Approximate values from a learned model:

MoPd5Zn4 (P4/mmm) / ML-r²SCAN / density of states at the Fermi level: 0.318 per eV per atom